Neural-network predictions

monoclinic ZrSc6Nb2Mo6N15 [No. 8] by ML-GGA-PBEsol => predicted band gap 0.0 eV
tetragonal Mg2TiSiAs4 [No. 82] by ML-r²SCANh (remark: without LO-TO splitting) => top optical phonon 395 cm-1